{"compound": "Mn2V2O7", "space_group": "P21/c, no. 14", "system": "for T = 300 K", "method": "ML-r2SCAN+U", "ω at 50% κph accumulation [cm-1]": 56.6}
{"compound": "HBaF3", "space_group": "Pm-3m, no. 221", "system": "for T = 300 K", "method": "ML-DFT (r2SCAN)", "ω at 50% κph accumulation [cm-1]": 66.1}
{"compound": "ordered AgAlS0.5Se1.5", "space_group": "C2, no. 5", "system": "for T = 300 K", "method": "ML-r2SCAN+rVV10", "ω at 50% κph accumulation [cm-1]": 40.3}
{"compound": "ordered RbBa0.5Sr0.5CNO6", "space_group": "Fm-3m, no. 225", "system": "for T = 300 K", "method": "ML-DFT (r2SCAN)", "ω at 50% κph accumulation [cm-1]": 41.1}
{"compound": "Zn2WO5", "space_group": "Pc, no. 7", "system": "for T = 300 K", "method": "ML-DFT (r2SCAN)", "ω at 50% κph accumulation [cm-1]": 45.8}
{"compound": "C26H18N8O6", "space_group": "P-1", "system": "at 300 K", "method": "ML-DFT (r2SCAN)", "ω at 50% κph accumulation [cm-1]": 51.9}
{"compound": "Ba3GeAu8O17", "space_group": "C2/c, no. 15", "system": "for T = 300 K", "method": "ML-DFT (r2SCAN)", "ω at 50% κph accumulation [cm-1]": 35.8}
{"compound": "BaCaBiF7", "space_group": "P2/c, no. 13", "system": "for T = 300 K", "method": "ML-r2SCAN+U", "ω at 50% κph accumulation [cm-1]": 35.5}
{"compound": "orthorhombic Gd2TiO5", "system": "for T = 300 K", "method": "ML-DFT (r2SCAN)", "ω at 50% κph accumulation [cm-1]": 49.4}
{"compound": "PtRhSbO6", "space_group": "P-31c, no. 163", "system": "for T = 300 K", "method": "ML-DFT (r2SCAN)", "ω at 50% κph accumulation [cm-1]": 86.7}
{"compound": "Sm2SiO4Se", "space_group": "Pbcm, no. 57", "system": "for T = 300 K", "method": "ML-DFT (r2SCAN)", "ω at 50% κph accumulation [cm-1]": 58.2}
{"compound": "Na2Ta2Ti3TcO14", "space_group": "P21, no. 4", "system": "for T = 300 K", "method": "ML-DFT (r2SCAN)", "ω at 50% κph accumulation [cm-1]": 60.3}
{"compound": "ordered Ba0.875Ca0.125Bi2O6", "space_group": "P-31m, no. 162", "system": "for T = 300 K", "method": "ML-DFT (r2SCAN)", "ω at 50% κph accumulation [cm-1]": 37.7}
{"compound": "Er3ONSe2", "space_group": "C2/m", "system": "at 300 K", "method": "ML-DFT (r2SCAN)", "ω at 50% κph accumulation [cm-1]": 51.9}
{"compound": "Cr2OF5", "space_group": "P1", "system": "at 300 K", "method": "ML-r2SCAN+U", "ω at 50% κph accumulation [cm-1]": 84.3}
{"compound": "AgCuPO4", "space_group": "I-4", "system": "at 300 K", "method": "ML-r2SCAN+rVV10", "ω at 50% κph accumulation [cm-1]": 47.5}